Machine-learning estimates, not calculations

| Formula | Functional | Remark | Work of separation W_sep [J/m2] |
|---|---|---|---|
| film of tetragonal Ti5Si4(001) on orthorhombic CaBr2(010) | surrogate r²SCAN+rVV10 | this method failed a lab check: work of separation | 0.92 |
| film of cubic Y2O3(110) on B3 AlSb(110) | surrogate r²SCAN+rVV10 | - | 0.88 |
| film of cubic Pd3Sn(111) on face-centered cubic Pt(111) | surrogate r²SCAN+rVV10 | - | 3.63 |
| Ir(111) in contact with Ga2O3(0001) (corundum type) | surrogate r²SCAN+rVV10 | this method failed a lab check: a work of adhesion's change between two substrates | 1.21 |
| P-6m2 WN(10-10) on R-3 NaBiO3(0001) | surrogate r²SCAN+rVV10 | this method failed a lab check: work of separation | 0.37 |
| film of face-centered cubic Au(100) on orthorhombic SiS2(010) | surrogate r²SCAN+rVV10 | this method failed a lab check: work of separation | 0.35 |
| film of B2 NdHg(110) on tetragonal NbRu(111) | surrogate r²SCAN+rVV10 | - | 3.25 |
| P63/mmc TaS2(0001) on P213 RhSi(111) | surrogate r²SCAN+rVV10 | - | 1.61 |
| film of hexagonal Pt2Si3(0001) on MAX-phase V2GaC(0001) | surrogate r²SCAN+rVV10 | - | 4.24 |
| P4/mbm Nb3Si2(110) on Imm2 Cu2SnTe3(010) | surrogate r²SCAN+rVV10 | - | 2.48 |
| P63/mmc Ti(10-10) on C2/m Lu2Si2O7(010) | surrogate r²SCAN+rVV10 | this method failed a lab check: work of separation | 2.24 |
| film of hexagonal AuSn(0001) on D0a Cu3Al(100) | surrogate r²SCAN+rVV10 | - | 2.07 |
| film of hexagonal Co(10-11) on rhombohedral InF3(0001) | surrogate r²SCAN+rVV10 | this method failed a lab check: work of separation | 0.92 |
| film of cubic RuS2(100) on α-CaF2(110) | surrogate r²SCAN+rVV10 | - | 0.46 |
| film of tetragonal Pt2Si(101) on full-Heusler Co2FeAl(110) | surrogate r²SCAN+rVV10 | - | 3.21 |
| film of orthorhombic MoGe2(001) on zircon-type CaCrO4(100) | surrogate r²SCAN+rVV10 | this method failed a lab check: work of separation | 1.52 |
| Pnma MoGe2(001) on Fd-3m LaMg2(110) | surrogate r²SCAN+rVV10 | - | 2.8 |
| film of body-centered cubic Ta(111) on face-centered cubic Pd(100) | surrogate r²SCAN+rVV10 | - | 5.35 |
| film of β-TeO3(01-12) on cubic C(100) | surrogate r²SCAN+rVV10 | - | 2.37 |
| P-3m1 La2O2Se(0001) on I41/a SrMoO4(101) | surrogate r²SCAN+rVV10 | - | 0.78 |
| film of monoclinic Nb2Se(001) on tetragonal Sr4As2O(001) | surrogate r²SCAN+rVV10 | this method failed a lab check: work of separation | 0.76 |
| film of cubic ZrIr3(100) on tetragonal K2UO4(001) | surrogate r²SCAN+rVV10 | this method failed a lab check: work of separation | 0.92 |
| film of monoclinic Zn3Mo2O9(001) on rhombohedral RbDyS2(0001) | surrogate r²SCAN+rVV10 | - | 0.46 |
| film of cubic BaNbO3(110) on tetragonal TiH2(101) | surrogate r²SCAN+rVV10 | - | 1.3 |